Compound; Space group; Method; Absorption threshold for vertical transitions at α = 1 μm⁻¹ [eV]
triclinic Cs4Na6Pa3Ag5Te15; #2; ML-r2SCAN+rVV10 shifted to the HSE06 gap; 1.6
monoclinic RbMnPbCl5; #5; ML-r2SCAN+U+rVV10 shifted to the HSE06 gap; 4.8
trigonal Na8SrCa3Zn4As8; #149; ML-r2SCAN+rVV10 shifted to the HSE06 gap; 1.2
K3TaSe2S2; Fmm2; ML-r2SCAN shifted to the HSE06 gap+SOC; 3.1
orthorhombic KNaCeF6; #24; ML-r2SCAN shifted to the HSE06 gap; 5.1
Mg2FeBr6; P-31m; ML-r2SCAN+rVV10 shifted to the HSE06 gap; 4.2
triclinic C25H32F6SbO2PRu; #1; ML-r2SCAN+rVV10 shifted to the HSE06 gap; 4.6
RaCaO2; Pnma; ML-r2SCAN shifted to the HSE06 gap+SOC; 4.1